## Cu4La16S9Te3 (Amm2)
ML-r²SCAN+rVV10 results
plasma frequency ωp: 2.07 eV

## SrTiO3(100) [Pm-3m]/CuGaS2(110) [I-42d] interface
ML-r²SCAN+rVV10 with HSE06 band edges results
valence band offset of SrTiO3 with respect to CuGaS2: -1.85 eV

## PdPt31S32 (Immm), at 300 K
ML-r²SCAN results
isotope-pure lattice thermal conductivity (LTC): 33 W/(m K)

## GeInSe3 (R-3), indium–germanium anti-site defect pair, charge: 0
ML-r²SCAN results
formation energy of a close antisite pair: 2.05 eV

## SnO2(110) (rutile structure)–Fe(110) interface
ML-r²SCAN+rVV10 with HSE06 band edges results
electron barrier height: -0.28 eV

## P4/nmm SmSF(001) on Pna21 ZnCl2(010)
ML-r²SCAN+rVV10 with HSE06 band edges results
remark: 4f levels left out
valence band offset of SmSF with respect to ZnCl2: 1.35 eV

## Be2CaSe3 (P-1), antisite Se on the Ca sublattice (Se_Ca)
ML-HSE06 results
remark: further charges may be stable
E(+1/0) - E_VBM: 0.48 eV

## LaRh2(110) [Fd-3m] deposited on Nb3S4(10-10) [P6_3/m]
ML-r²SCAN+rVV10 results
remark: this method failed a lab check
W_sep: 2.40 J m⁻²